Properties predicted by machine learning for possibly hypothetical materials (not first-principles results)

Formula & Space group & Theory & Remark & Predicted minimum vertical gap between the valence and conduction bands [eV] \\
\hline
Be$_{2}$Zn$_{3}$H$_{6}$F$_{4}$ & Pnma, No. 62 & ML-r2SCAN & - & 4.6 \\
MnFe$_{3}$In$_{4}$O$_{12}$ & C2/c, No. 15 & ML-r2SCAN+U+rVV10 & - & 1.6 \\
Ba$_{2}$Al$_{3}$B$_{4}$BrO$_{12}$ & P$\bar{1}$, No. 2 & ML-HSE06 & - & 6.3 \\
AuReO$_{4}$ & P$\bar{1}$, No. 2 & ML-r2SCAN+U+rVV10 & - & 1.8 \\
La5C2F9 & Cmme & ML-HSE06 & - & 2.6 \\
Dy(NO$_{3}$)$_{3}$ & P2$_{1}$/c, No. 14 & ML-r2SCAN & 4f levels left out & 4.0 \\
hafnium molybdate & Pma2, No. 28 & ML-HSE06 & - & 4.7 \\
(H$_{3}$O)Ca(HCl)Cl$_{2}$F & C2/m, No. 12 & ML-HSE06 & - & 6.9 \\
BiInS3 & P-4c2 & ML-r2SCANh & - & 2.4 \\
Mn2GeO5 & Pnnm & ML-HSE06 & - & 3.1 \\
C$_{24}$H$_{20}$N$_{4}$S$_{4}$ & P$\bar{1}$, No. 2 & ML-HSE06 & - & 3.3 \\
Co$_{2}$OF$_{4}$ & Amm2, No. 38 & ML-r2SCAN+U & - & 1.7 \\
Sr$_{2}$PInSi$_{6}$ & Pmmm, No. 47 & ML-HSE06 & - & 0.7 \\
Cs2Zr2O5 & Pnna & ML-r2SCAN & - & 4.5 \\
Na$_{2}$CdSiCl$_{8}$ & Cmmm, No. 65 & ML-r2SCAN & - & 3.9 \\
Mn(OH)F & P2$_{1}$2$_{1}$2$_{1}$, No. 19 & ML-HSE06 & - & 4.4 \\
HgPuO4 & I-4 & ML-HSE06 & - & 2.4 \\
Ba$_{4}$ReN$_{5}$ & I4, No. 79 & ML-r2SCAN & - & 1.6 \\
Zn$_{2}$TiSnO$_{6}$ & R3, No. 146 & ML-HSE06 & - & 4.5 \\
Si$_{2}$GeSe$_{2}$S$_{4}$ & Pban, No. 50 & ML-r2SCAN+rVV10 & - & 2.2 \\
Ba$_{2}$SrMgAl$_{2}$F$_{14}$ & C2/c, No. 15 & ML-HSE06 & - & 9.5 \\
KAg3I4 & I-42m & ML-HSE06 & - & 2.9 \\
Mg$_{2}$ZrSn$_{4}$P$_{12}$O$_{42}$ & Pnma, No. 62 & ML-HSE06 & - & 5.5 \\
lanthanum tungsten nitride & C2/m, No. 12 & ML-HSE06 & - & 2.6 \\